Surrogate-model predictions

monoclinic HfO2, nearest-neighbour configuration of a single Ba atom replacing Hf and the Sr-on-Hf substitution / ML-predicted HSE06 (remark: shallow levels aren't counted) / (0/-2) level measured from the valence band maximum 1.55 eV